Estimates, from a fitted model

BeP2Sn    ML-estimated electron effective mass    0.397 m₀